ScAu on 3C-SiC(110) / ML-r2SCAN with HSE06 band edges (remark: this method failed a lab check) / p-type SBH: 1.60 eV
Er2Pt on Ge(110) / ML-r2SCAN with HSE06 band edges (remark: this method failed a lab check; 4f levels left out) / p-type SBH: 0.16 eV
Gd3Si5 on N-terminated diamond(111) / ML-r2SCAN with HSE06 band edges (remark: this method failed a lab check; 4f levels left out) / p-type SBH: 3.95 eV
ZrVSi/ZnSe(001) / ML-r2SCAN with HSE06 band edges (remark: this method failed a lab check) / p-type SBH: 1.33 eV
PdH/Si(111), with segregated Zn / ML-r2SCAN with HSE06 band edges (remark: this method failed a lab check) / p-type SBH: 0.52 eV
ScRe2 on diamond(001) / ML-r2SCAN with HSE06 band edges (remark: this method failed a lab check) / p-type SBH: 1.35 eV
TiSi on ZnO(000-1) / ML-r2SCAN with HSE06 band edges (remark: this method failed a lab check) / p-type SBH: 2.43 eV
CrGe on Si(111), with segregated Y / ML-r2SCAN with HSE06 band edges (remark: this method failed a lab check) / p-type SBH: 0.83 eV
CuGa2 on 6H-SiC(0001) / ML-r2SCAN with HSE06 band edges (remark: this method failed a lab check) / p-type SBH: 1.69 eV
ZrGa/3C-SiC(110) / ML-r2SCAN with HSE06 band edges (remark: this method failed a lab check) / p-type SBH: 1.67 eV
NbIr3/SiGe(110) / ML-r2SCAN with HSE06 band edges (remark: this method failed a lab check) / p-type SBH: 0.31 eV
PtSb/Si(100), with segregated Pt / ML-r2SCAN with HSE06 band edges (remark: this method failed a lab check) / p-type SBH: 0.44 eV